Learned estimates of DFT results (not simulated directly)

compound & method & remark & predicted optical band gap (Tauc) [eV] \\
\hline
amorphous Mo71V29 oxide & ML-r2SCAN with HSE06's shift & a learned potential made the glass; this method failed a lab check & 3.9 \\
a-Ge₃₂Te₅₁Se₁₇ (at.%) & ML-r2SCAN with HSE06's shift & a learned potential made the glass; this method failed a lab check & 0.7 \\